These calculated values have been blurred a little, so none is exact

compound; case; functional; complex binding energy, B_Si(-1) + Pt_Si(+1) → B_Si–Pt_Si(0) [eV]
silicon; complex of substitutional B on the Si sublattice and substitutional Pt on the Si sublattice; approximate HSE06; 0.56